# Predictions of a model fitted to DFT for real and hypothetical materials (not calculations)

compound & space group & functional & hole polaron stabilization energy [meV] \\
\hline
Ba₂Zn₂Sb₂O & P6₃/mmc, hexagonal & ML-r²SCAN & 15 \\